1. β-Al0.5In0.25Ga1.25O3/β-(Al0.75In0.25)2O3 interface, coherently strained to (−201)-oriented β-Al0.5Ga1.5O3: an ML model of a dielectric-dependent hybrid+SOC (remark: this method failed a lab check) electron barrier from the first layer into the second 0.71 eV
2. tetragonal Eu3S2F4 [I4/mmm]: ML-DFT (r2SCAN) estimated band gap 0.00 eV